| Compound | Space group | System | Method | Remark | Charge-state 0 formation energy (EF at the VB maximum) [eV] |
|---|---|---|---|---|---|
| Mg2ZnSeS2 | Cmc21 | H interstitial, growth conditions most conducive to defect formation | ML-r2SCAN with HSE06 band edges | further charges may be stable | 2.78 |